ML-HSE06 with spin–orbit coupling gives In0.125Al0.875As/In0.1875Al0.8125P on GaAs(001) (remark: this method failed a lab check) a valence band step from In0.1875Al0.8125P to In0.125Al0.875As of 0.4 eV.

ML-r²SCAN predicts that YAlI2Br2Cl2 (C2/c) has an estimated E_gap of 3.7 eV.

ML-r²SCAN+rVV10 with HSE06 band edges predicts that a KZnF3 (100)/trigonal SiO2 (10-10) stack has a valence band step from SiO2 to KZnF3 of 0.2 eV.

ML-r²SCAN predicts that rhombohedral Ni2Ga9Gd3O (R3m, rhombohedral) (remark: without LO-TO splitting) has a top zone-centre optical mode of 346 1/cm.